hexagonal Hf2AlB2 [P-6m2, No. 187] was studied in ML-DFT (r2SCAN), where its shear modulus μ equals 135 GPa.

Within an ML model of a dielectric-dependent hybrid with spin–orbit coupling, the K0.5Ag0.5TaO3/SrSnO3 heterojunction, (001) orientation, at the in-plane lattice constant of BaTiO3 (remark: this method failed a lab check) is found to have a barrier height for electrons going from K0.5Ag0.5TaO3 to SrSnO3 of 0.14 eV.

glassy Si0.36Ta0.27La0.22Al0.15O1.95 was studied in an ML model of a learned potential, where its mass density ρ_m equals 4.88 g/cm^3.

tetragonal MgCoP [P4/nmm, No. 129] was studied in ML-DFT (r2SCAN), where its plasma energy equals 3.57 eV.

Within ML-DFT (r2SCAN), Ba3NbF10 [Cmcm] is found to have an average electron effective mass of 21.8 m_e.

glassy Ge0.75Ti0.25Ox was studied in ML-DFT (r2SCAN) (remark: a learned potential made the glass), where its static relative permittivity ε_r equals 7.7.

Sn(100)/Al-terminated 211 MAX-type V2AlC(0001) was studied in ML-r2SCAN+rVV10 (remark: this method failed a lab check), where its work of separation (WoS) equals 1.57 J m⁻².

glassy tin tellurium oxynitride (Sn0.76Te0.24O0.959N0.694) was studied in ML-r2SCAN+rVV10 (remark: a learned potential made the glass), where its material density equals 6.10 g/cm^3.

Within ML-r2SCAN with HSE06's shift, amorphous In40Sn24W21Zr15 oxide (remark: a learned potential made the glass; this method failed a lab check) is found to have a predicted optical band gap (Tauc) of 3.66 eV.

Within ML-r2SCAN+rVV10, glassy Ta0.38Si0.32Ge0.16Zn0.14O2.05 (remark: a learned potential made the glass) is found to have a material density of 5.11 g/cm^3.

Within ML-hybrid DFT (HSE06), triclinic Cd3Ru2O9 [P-1, No. 2] is found to have a high-frequency dielectric constant of 5.20.

Within ML-DFT (r2SCAN), the (110) face of orthorhombic Tm3ZrN4 [Cmmm, No. 65] is found to have a work function of 3.06 eV.